Surrogate-model predictions for materials that may not exist (not first-principles results)

Compound  Symmetry  Method  Result
Zn3O2(SO4)  P3121  ML-r²SCAN+rVV10  hole mass 3.3 m_e
Rb<sub>3</sub>Na<sub>4</sub>Sr<sub>6</sub>P<sub>9</sub>  P6<sub>3</sub>/mmc  ML-r²SCAN+rVV10  hole mass 1.09 m_e
Ba<sub>2</sub>Li<sub>5</sub>Al<sub>3</sub>P<sub>6</sub>  P6<sub>3</sub>/m  ML-DFT-r2SCAN  hole mass 0.75 m_e
Mg<sub>6</sub>FeO<sub>8</sub>  Fm-3m  ML-DFT-r2SCAN  hole mass 4.9 m_e
Ga5Pd2PbI20  P-1  ML-r²SCAN+rVV10  hole mass 6.5 m_e
MgLuIO6  Cmme  ML-DFT-r2SCAN  hole mass 2.98 m_e
CaLa<sub>7</sub>Cr<sub>2</sub>Ag<sub>2</sub>O<sub>23</sub>  P2<sub>1</sub>/c  ML-DFT-r2SCAN  hole mass 9.5 m_e
LiCdPO4  Pna21  ML-DFT-r2SCAN  hole mass 3.8 m_e
La<sub>7</sub>ErP<sub>4</sub>H<sub>8</sub>Br<sub>4</sub>  P-1  ML-DFT-r2SCAN  hole mass 1.27 m_e
Rb<sub>2</sub>CuCaBr<sub>6</sub>  P-1  ML-r²SCAN+U+rVV10  hole mass 3.20 m_e
Sr<sub>2</sub>ScGaS<sub>5</sub>  Cmc2<sub>1</sub>  ML-r²SCAN+rVV10  hole mass 1.32 m_e
KAu<sub>3</sub>Hf<sub>2</sub>O<sub>6</sub>  C2/m  ML-DFT-r2SCAN  hole mass 0.83 m_e
Mn<sub>3</sub>O(BO<sub>3</sub>)Cl  Pbcm  ML-r²SCAN+rVV10  hole mass 5.4 m_e
La<sub>2</sub>HgS<sub>4</sub>  C2/m  ML-r²SCAN+rVV10  hole mass 1.61 m_e
WO<sub>3</sub>(N<sub>2</sub>O<sub>4</sub>)  P-1  ML-r²SCAN+rVV10  hole mass 4.9 m_e
Ra<sub>2</sub>FeF<sub>6</sub>  I4/mmm  ML-r²SCAN+U  hole mass 43 m_e
CsNaPuI6  P-31c  ML-r²SCAN+rVV10  hole mass 5.8 m_e
RaSr<sub>2</sub>MnS<sub>4</sub>  Cmcm  ML-r²SCAN+rVV10  hole mass 3.3 m_e
Sr<sub>3</sub>GeO  Imma  ML-DFT-r2SCAN  hole mass 0.188 m_e
Mg3O2Se  P4/mmm  ML-DFT-r2SCAN  hole mass 0.89 m_e
MgZn<sub>2</sub>AsN  Cmcm  ML-DFT-r2SCAN  hole mass 0.33 m_e
LiHgInF<sub>6</sub>  P4<sub>2</sub>nm  ML-DFT-r2SCAN  hole mass 3.02 m_e
CaNiCo<sub>2</sub>O<sub>6</sub>  C2  ML-DFT-r2SCAN  hole mass 4.3 m_e
Cu<sub>2</sub>W(N<sub>2</sub>)<sub>4</sub>  P2<sub>1</sub>/c  ML-r²SCAN+rVV10, averaged at 300 K  mean hole mass 2.31 mₑ
InGa5N6  P3m1  ML-DFT-r2SCAN  hole mass 1.46 m_e
SrCd<sub>2</sub>TeO<sub>6</sub>  R3  ML-r²SCAN+U  hole mass 5.6 m_e
SrMgS<sub>2</sub>  Pmmn  ML-r²SCAN+rVV10  hole mass 0.90 m_e
Cs<sub>3</sub>NbTe<sub>2</sub>S<sub>2</sub>  Fmm2  an ML model of a calculation of effective masses (r²SCAN on HSE06's structure, without spin-orbit coupling)  mean hole mass 1.28 mₑ
Fe<sub>4</sub>BiPSe<sub>9</sub>  P-1  ML-r²SCAN+rVV10  hole mass 4.9 m_e
Si<sub>3</sub>Ge<sub>9</sub>B<sub>4</sub>N<sub>20</sub>  P-1  ML-DFT-r2SCAN  hole mass 2.16 m_e
Ca<sub>12</sub>Si<sub>3</sub>GeH<sub>2</sub>N<sub>2</sub>  P-1  ML-DFT-r2SCAN  hole mass 0.92 m_e
SrCu<sub>3</sub>Zr<sub>4</sub>O<sub>12</sub>  Im-3  ML-DFT-r2SCAN  hole mass 4.8 m_e